Estimates, from a fitted model

Columns: ML-estimated elastic stiffness c_12 [GPa]; ML-estimated formation enthalpy per atom [eV/at.]; ML-estimated shear modulus [GPa]; ML-estimated bulk modulus B [GPa]
Hf2Mo | 100 -0.13 44.8 130
yttrium(III) telluride (space group R-3c) | 20 -1.6 22.3 39
Bi7C12Fe8Hf21 | 90 -0.67 80 150
NbP2 | 70 -0.77 118 180
ZrC0.8836B0.0564 | 100 -1.0 161 210
Y0.99Tb0.01B5.9 | 30 -0.45 79 170
AlHg3F6 | 38 -2.3 20.7 53
Gd0.9Dy0.1 | 25 -0.09 22.4 37
KTlBr2 | 8 -1.4 7.4 15
Ti0.81Cu0.19 | 77 -0.04 46.0 110
Rh71Ge29 | 170 -0.41 75 220
fluorine | 3.6 -0.22 3.52 4.0
Fe0.56Pd0.44 | 110 -0.11 66 170
Fe0.943S0.97Se0.03 (space group Fm-3m) | 56 -0.51 36.8 73
NaPd7 | 130 -0.08 50 160
LiBrO3 | 19 -0.74 19.4 30
Na4SrSnO5 | 40 -2.1 36.0 65
KLa2F7 | 47 -4.2 31.8 67
Zr6Al (space group I4/mmm) | 71 -0.18 41.4 90
Rb2AgICl6 | 15 -1.2 7.2 19
Be0.95Ba0.05O | 110 -3.1 100 160
Mg2TiNb11 | 110 0.02 38.1 150
In2Ge | 39 0.00 13.0 48
KBa3SiClO4 | 36 -2.9 25.9 49
Ag2AlMn | 80 -0.09 33.5 90
Be6Rh2C9O18 | 45 -1.7 23.4 47
W0.96Pd0.04Si2 | 120 -0.31 187 220
CaCe2 | 15 -0.04 11.6 20
Ti1.41Ni0.59 (space group Pm-3m) | 100 -0.25 47.0 130
Pd0.4Cu0.6 | 140 -0.13 47.1 160
Er3.97CoMg1.03 (space group F-43m) | 39 -0.19 26.5 58
BaMn3 | 17 0.05 23.5 37